Rough figures, taken from calculations and perturbed at random

approximate HSE06 gives a complex of a vacancy left by a missing C atom and a vacancy on the C sublattice at nearest-neighbour separation in 4H-SiC an energy gain upon v_C(+1) + v_C(+1) → v_C–v_C(+2) of 0.83 eV.